| Crystal | Space group | Case | Method | Remark | Result |
|---|---|---|---|---|---|
| IrPdZn2S5 | P21, No. 4 | Ir–S exchange defect, charge: 0 | ML-r²SCAN+rVV10 | - | formation energy of a pair of neighbouring anti-site defects 3.18 eV |
| TaIr3/CdS (10-10) contact | - | - | ML-r²SCAN with HSE06 band edges | this method failed a lab check | n-type barrier height 0.21 eV |
| CoGe7 | P-43m, No. 215 | - | ML-DFT-r2SCAN | - | bulk modulus B0 77 GPa |
| PdH/GaAs (100) contact | - | - | ML-r²SCAN with HSE06 band edges | this method failed a lab check | n-type barrier height 0.67 eV |
| ZnCdCa2Te4 | I-4, No. 82 | - | ML-DFT-HSE06 | - | estimated energy gap 2.77 eV |
| Be2MgS3 | Cc, No. 9 | substitutional aluminum impurity at the magnesium site | ML-r²SCAN with HSE06 band edges | further charges may be stable | ε(0/+) − Ev 3.86 eV |
| Y3Er2Pt2Au17 | Imm2 | - | ML-DFT-r2SCAN | 4f levels left out | estimated energy gap 0.00 eV |
| non-crystalline Si-Al-Zr-O (cation ratio Si:Al:Zr = 55:35:10) | - | - | ML-DFT-r2SCAN | a learned potential made the glass | static dielectric constant ε0 6.03 |
| VUSe3 | Pnma, No. 62 | - | ML-DFT-r2SCAN | - | estimated energy gap 0.06 eV |
| Ta4V4Rh3Au | R-3m | - | ML-DFT-r2SCAN | - | bare plasma frequency ωpl 2.71 eV |
| GaHF10B2 | P21/m, No. 11 | - | ML-DFT-HSE06 | - | electronic dielectric constant 1.86 |
| BaCaAl9CuGe9Au | P63/mmc, No. 194 | - | ML-DFT-r2SCAN | - | estimated energy gap 0.00 eV |